- Zn2GeO5 in Imm2: ML-r2SCAN B_0 94 GPa
- Ba2 O21 Sb6 Se2 in C2/m: ML-r2SCAN B_0 80 GPa